Machine-learning estimates, not calculations

* hexagonal V2AlC (0001) covered by CsCl-type YbIn (110): ML-estimated r2SCAN+rVV10 work of separation 3.08 J/m²
* rhombohedral Sr2NBr (10-14) covered by tetragonal Zr9S2 (101): ML-estimated r2SCAN+rVV10 (remark: this method failed a lab check: work of separation) work of separation 1.49 J/m²
* hexagonal WC (10-10) covered by tetragonal Nb3Si2 (110): ML-estimated r2SCAN+rVV10 work of separation 4.78 J/m²
* orthorhombic Mo2C (101) covered by bcc Na (110): ML-estimated r2SCAN+rVV10 work of separation 1.43 J/m²
* tetragonal MnF2 (100) covered by CaFe2O4-type SrY2O4 (001): ML-estimated r2SCAN+rVV10 work of separation 1.46 J/m²
* Pmmn RuB2(001) on Pm-3m ScPt3(111): ML-estimated r2SCAN+rVV10 work of separation 3.66 J/m²
* Fm-3m Ni(100) on I-4 ZnGa2Se4(001): ML-estimated r2SCAN+rVV10 (remark: this method failed a lab check: work of separation) work of separation 2.26 J/m²
* B2 YAg (111) covered by tetragonal CoGa3 (111): ML-estimated r2SCAN+rVV10 work of separation 2.87 J/m²
* 2H-AgAlO2 (11-20) covered by face-centered cubic Ni (100): ML-estimated r2SCAN+rVV10 (remark: this method failed a lab check: work of separation) work of separation 1.74 J/m²
* orthorhombic ScGe (001) covered by tetragonal CuAl2 (110): ML-estimated r2SCAN+rVV10 work of separation 1.89 J/m²
* CuZn (110) on SrHfO3 (001) (orthorhombic perovskite structure): ML-estimated r2SCAN+rVV10 (remark: this method failed a lab check: a work of adhesion's change between two substrates) work of separation 1.06 J/m²
* P-3m1 TiTe2(0001) on Cmc21 Ca3Ti2O7(110): ML-estimated r2SCAN+rVV10 (remark: this method failed a lab check: work of separation) work of separation 0.31 J/m²
* hexagonal MoS2 (0001) covered by hexagonal NbSi2 (0001): ML-estimated r2SCAN+rVV10 (remark: this method failed a lab check: work of separation) work of separation 0.77 J/m²
* monoclinic Hf2Te (001) covered by hexagonal Hf (10-11): ML-estimated r2SCAN+rVV10 work of separation 2.34 J/m²
* fcc Pt (111) covered by CaCu5-type YCo5 (11-21): ML-estimated r2SCAN+rVV10 work of separation 4.46 J/m²
* anti-Ruddlesden–Popper Ca4Bi2O (001) covered by cubic ZrN (100): ML-estimated r2SCAN+rVV10 (remark: this method failed a lab check: work of separation) work of separation 0.89 J/m²
* rhombohedral RbLaO2 (10-14) covered by cubic Li3Sb (110): ML-estimated r2SCAN+rVV10 work of separation 0.53 J/m²
* cubic LiBr (100) covered by cubic Cu3Au (110): ML-estimated r2SCAN+rVV10 (remark: this method failed a lab check: work of separation) work of separation 0.53 J/m²
* Pnma Cr3C2(001) on I-42d MgSiAs2(110): ML-estimated r2SCAN+rVV10 (remark: this method failed a lab check: work of separation) work of separation 2.66 J/m²
* orthorhombic Ca2SiO4 (100) covered by B20 PdGa (110): ML-estimated r2SCAN+rVV10 (remark: this method failed a lab check: work of separation) work of separation 1.24 J/m²
* bcc Nb (111) covered by fcc Pt (100): ML-estimated r2SCAN+rVV10 work of separation 6.29 J/m²
* rhombohedral MoB2 (10-11) covered by C49 ZrSi2 (001): ML-estimated r2SCAN+rVV10 work of separation 3.74 J/m²
* rhombohedral Al4C3 (0001) covered by chalcopyrite-type CuPN2 (100): ML-estimated r2SCAN+rVV10 work of separation 1.98 J/m²
* hexagonal Co (0001) covered by cubic CoSi2 (110): ML-estimated r2SCAN+rVV10 work of separation 4.37 J/m²